Output of a DFT surrogate

At the ML-r2SCAN + spin-orbit coupling level, ordered Ba$_{0.5}$Sr$_{0.5}$BiO$_{3}$ [P2$_{1}$, No. 4] shows an energy separation of the spin-split conduction bands of 12 meV.
According to ML-r2SCAN + spin-orbit coupling, Ba$_{2}$CdTeO$_{6}$ [C2/m, No. 12] has an energy separation of the spin-split conduction bands of 0 meV.
According to ML-r2SCAN + spin-orbit coupling, Rb$_{3}$Ca$_{2}$Y$_{3}$CdCl$_{18}$ [P31m, No. 157] has an energy separation of the spin-split conduction bands of 0 meV.
At the ML-r2SCAN + spin-orbit coupling level, LaScGe$_{2}$O$_{7}$ [Imm2, No. 44] shows an energy separation of the spin-split conduction bands of 0 meV.
At the ML-r2SCAN + spin-orbit coupling level, NaSnO(PO4) [Pna21] shows an energy separation of the spin-split conduction bands of 0 meV.
At the ML-r2SCAN + spin-orbit coupling level, FrAs$_{4}$P$_{2}$ClO$_{11}$ [C2/m, No. 12] shows an energy separation of the spin-split conduction bands of 0 meV.
At the ML-r2SCAN + spin-orbit coupling level, Ce(CO$_{3}$)$_{2}$ [I-42d, No. 122] shows an energy separation of the spin-split conduction bands of 10 meV.
At the ML-r2SCAN + spin-orbit coupling level, BaGe$_{2}$As$_{2}$ [P4$_{2}$mc, No. 105] shows an energy separation of the spin-split conduction bands of 1 meV.
At the ML-r2SCAN + spin-orbit coupling level, La$_{2}$HfSn$_{3}$B$_{2}$O$_{11}$ [P-1, No. 2] shows an energy separation of the spin-split conduction bands of 0 meV.
According to ML-r2SCAN + spin-orbit coupling, C$_{24}$H$_{20}$N$_{6}$O$_{2}$ [P-1, No. 2] has an energy separation of the spin-split conduction bands of 0 meV.
At the ML-r2SCAN + spin-orbit coupling level, LaPb2Cl2F5 [I-4] shows an energy separation of the spin-split conduction bands of 43 meV.
At the ML-r2SCAN + spin-orbit coupling level, SrSb$_{2}$SO$_{3}$F$_{10}$ [P-42$_{1}$m, No. 113] shows an energy separation of the spin-split conduction bands of 0 meV.
At the ML-r2SCAN + spin-orbit coupling level, Cs4Ga2S5 [P-1] shows an energy separation of the spin-split conduction bands of 0 meV.
According to ML-r2SCAN + spin-orbit coupling, MgAsSe$_{3}$ [R-3, No. 148] has an energy separation of the spin-split conduction bands of 0 meV.
At the ML-r2SCAN + spin-orbit coupling level, ordered Sc$_{0.75}$Al$_{0.25}$N [I-43m, No. 217] shows an energy separation of the spin-split conduction bands of 0 meV.
According to ML-r2SCAN + spin-orbit coupling, Mg$_{2}$SiS$_{2}$O$_{6}$F$_{8}$ [C2/m, No. 12] has an energy separation of the spin-split conduction bands of 0 meV.
At the ML-r2SCAN + spin-orbit coupling level, Ca2BeTi2O7 [P-421m] shows an energy separation of the spin-split conduction bands of 0 meV.
According to ML-r2SCAN + spin-orbit coupling, Rb$_{3}$SrCaReH$_{2}$O$_{9}$ [Imm2, No. 44] has an energy separation of the spin-split conduction bands of 1 meV.
At the ML-r2SCAN + spin-orbit coupling level, SrLaAl$_{3}$O$_{7}$ [Cmm2, No. 35] shows an energy separation of the spin-split conduction bands of 0 meV.
At the ML-r2SCAN + spin-orbit coupling level, Ba$_{4}$Pa$_{2}$Ga$_{2}$SiO$_{14}$ [Fm-3m, No. 225] shows an energy separation of the spin-split conduction bands of 0 meV.
At the ML-r2SCAN + spin-orbit coupling level, AgP2 [Pna21] shows an energy separation of the spin-split conduction bands of 0 meV.
According to ML-r2SCAN + spin-orbit coupling, C$_{10}$H$_{10}$N$_{4}$O$_{2}$S$_{2}$ [P-1, No. 2] has an energy separation of the spin-split conduction bands of 0 meV.
According to ML-r2SCAN + spin-orbit coupling, Rb$_{2}$KLaF$_{6}$ [P2$_{1}$/c, No. 14] has an energy separation of the spin-split conduction bands of 0 meV.
At the ML-r2SCAN + spin-orbit coupling level, CaTiS3 [P1] shows an energy separation of the spin-split conduction bands of 0 meV.